Estimated by a model fitted to DFT

At the ML-predicted HSE06 level, a complex of W substituting for Al and an extra, interstitial Fe atom in wurtzite AlN shows a binding energy (positive if they attract) (W_Al(+1) + Fe_i(+1) → W_Al–Fe_i(+2)) of -0.02 eV. At the estimated HSE06 level, the 1NN complex of Cu at an interstitial site with one Sn atom in place of a host Ga atom in beta-Ga2O3 (C2/m) shows a neutral-state association energy of 0.84 eV. According to ML-HSE06, the first-neighbour pair formed by one Y atom in place of a host Al atom and substitutional Lu on the Al site in alpha-Al2O3 has a binding energy (Fermi level at the valence band's top) of 0.02 eV. According to surrogate HSE06, the Cu_i-O_i complex in h-BN (P63/mmc) has a binding energy (positive if they attract) (between neutral defects) of 3.46 eV.